Estimated by a model fitted to DFT

Calculations on Zn at the Al position paired with P at the Al position in theta-Al2O3 (C2/m) with estimated HSE06 yield a pair binding energy (positive = bound) for P_{Al}[0] + Zn_{Al}[-] -> (P_{Al}-Zn_{Al})[-] of 0.24 eV.
Calculations on Ta on Hf's site next to W on Hf's site in monoclinic HfO2 (P21/c) with ML-predicted HSE06 yield a pair binding energy (positive = bound) for Fermi level at the host's own trapped hole's level of -0.27 eV.
With estimated HSE06, we obtain for Zr on In's site next to interstitial F in CuAu-I ordered InGaAs2 (P-4m2) (an ordered alloy) a pair binding energy (positive = bound) for Zr_{In}[+] + F_{i}[-] -> (Zr_{In}-F_{i})[0] of 0.59 eV.
With ML-HSE06, we obtain for a vacant Al site paired with P at the N position in AlN a pair binding energy (positive = bound) for P_{N}[0] + Va_{Al}[-] -> (P_{N}-Va_{Al})[-] of 2.82 eV.
Calculations on Zn at the B position paired with I at the N position in h-BN with estimated HSE06 yield a pair binding energy (positive = bound) for I_{N}[+] + Zn_{B}[-] -> (I_{N}-Zn_{B})[0] of 2.19 eV.
With ML-estimated HSE06, we obtain for Mg on Si's site next to Mo on C's site in 4H-SiC (P63mc) a pair binding energy (positive = bound) for Mg_{Si}[2-] + Mo_{C}[2+] -> (Mg_{Si}-Mo_{C})[0] of 2.92 eV.
With ML-predicted HSE06, we obtain for a vacant Si site paired with Ta at the Si position in beta-Si3N4 a pair binding energy (positive = bound) for Ta_{Si}[+] + Va_{Si}[0] -> (Ta_{Si}-Va_{Si})[+] of 1.01 eV.
With ML-HSE06, we obtain for Si at the O position paired with Mg at the Zr position in monoclinic ZrO2 (P21/c) a pair binding energy (positive = bound) for Mg_{Zr}[2-] + Si_{O}[0] -> (Mg_{Zr}-Si_{O})[2-] of 0.74 eV.
Calculations on Mo at the Ga position paired with K at the Ga position in β-Ga2O3 with ML-HSE06 yield a pair binding energy (positive = bound) for Fermi level at the host's own trapped hole's level of -0.22 eV.
Calculations on Sc at the Ga position paired with a Ga antisite on the As site in GaAs with ML-HSE06 yield a pair binding energy (positive = bound) for neutral defects of 0.32 eV.
Calculations on a substitutional Pt atom paired with a substitutional Pd atom in Si with ML-predicted HSE06 yield a pair binding energy (positive = bound) for Pd_{Si}[-] + Pt_{Si}[-] -> (Pd_{Si}-Pt_{Si})[2-] of 1.02 eV.
With surrogate HSE06, we obtain for a Cl interstitial defect paired with Si at the Sn position in rutile SnO2 (P42/mnm) a pair binding energy (positive = bound) for Fermi energy at mid-gap of 0.78 eV.